| Formula | Functional | Remark | Mean coordination |
|---|---|---|---|
| Ti–Mo–Si glass (63 at.% Ti, 28 at.% Mo and 9 at.% Si) | ML-r²SCAN | a learned potential made the glass | 12.4 |
| Ge–Sb–Te–S glass (15 at.% Ge, 18 at.% Sb, 30 at.% Te and 37 at.% S) | ML-r²SCAN+rVV10 | a learned potential made the glass | 2.5 |
| Ni–P–N glass (76 at.% Ni, 2 at.% P and 22 at.% N) | ML-r²SCAN | a learned potential made the glass | 10.4 |
| Mo–Bi–Ni–Fe glass (62 at.% Mo, 16 at.% Bi, 12 at.% Ni and 10 at.% Fe) | ML-r²SCAN | a learned potential made the glass | 11.6 |
| Zr–Ni–Y glass (67 at.% Zr, 30 at.% Ni and 3 at.% Y) | ML-r²SCAN | a learned potential made the glass | 12.3 |
| amorphous Sb17Ag31Se52 | ML-r²SCAN+rVV10 | a learned potential made the glass | 4.3 |
| Si0.402C0.348N0.25:H glass (8 at.% H, 2.982 g/cc) | ML-r²SCAN+rVV10 | a learned potential made the glass; the potential biases the coordination | 3.7 |
| amorphous Ni70Zr12B18 | ML-r²SCAN | a learned potential made the glass | 11.7 |
| As–Sb–Se glass (22 at.% As, 28 at.% Sb and 50 at.% Se) | ML-r²SCAN+rVV10 | a learned potential made the glass | 2.6 |
| Cu–Zr–Al glass (39 at.% Cu, 35 at.% Zr and 26 at.% Al) | ML-r²SCAN | a learned potential made the glass | 12.0 |
| Ge–Sb–Se glass (37 at.% Ge, 16 at.% Sb and 47 at.% Se) | ML-r²SCAN+rVV10 | a learned potential made the glass | 2.9 |
| Ge–Te–Se glass (53 at.% Ge, 36 at.% Te and 11 at.% Se) | ML-r²SCAN+rVV10 | a learned potential made the glass | 3.1 |
| amorphous Ni66B12Zr9Si13 | ML-r²SCAN | a learned potential made the glass | 11.8 |
| La–B–C–O glass (7 at.% La, 29 at.% B, 55 at.% C and 9 at.% O, 2.273 g/cc) | ML-r²SCAN+rVV10 | a learned potential made the glass; the potential biases the coordination | 3.7 |
| amorphous Sb38Te33Se29 | ML-r²SCAN+rVV10 | a learned potential made the glass | 2.6 |
| Sb–Te–Se glass (7 at.% Sb, 47 at.% Te and 46 at.% Se) | ML-r²SCAN+rVV10 | a learned potential made the glass | 2.2 |
| Ge–As–Se glass (5 at.% Ge, 38 at.% As and 57 at.% Se) | ML-r²SCAN+rVV10 | a learned potential made the glass | 2.5 |
| Si–Se glass (7 at.% Si and 93 at.% Se) | ML-r²SCAN+rVV10 | a learned potential made the glass | 2.1 |
| Si–N–O glass (41 at.% Si, 53 at.% N and 6 at.% O, 2.454 g/cc) | ML-r²SCAN+rVV10 | a learned potential made the glass; the potential biases the coordination | 3.4 |
| TaAl glass (atomic ratio Ta:Al = 50:50) | ML-r²SCAN | a learned potential made the glass | 12.1 |
| In–Ge–Te glass (9 at.% In, 33 at.% Ge and 58 at.% Te) | ML-r²SCAN+rVV10 | a learned potential made the glass | 3.0 |
| amorphous Co78Nb12Si10 | ML-r²SCAN | a learned potential made the glass | 12.5 |
| Ge–As–Se–S glass (6 at.% Ge, 21 at.% As, 66 at.% Se and 7 at.% S) | ML-r²SCAN+rVV10 | a learned potential made the glass | 2.3 |
| Ti–Ni–P glass (14 at.% Ti, 13 at.% Ni and 73 at.% P) | ML-r²SCAN | a learned potential made the glass | 6.2 |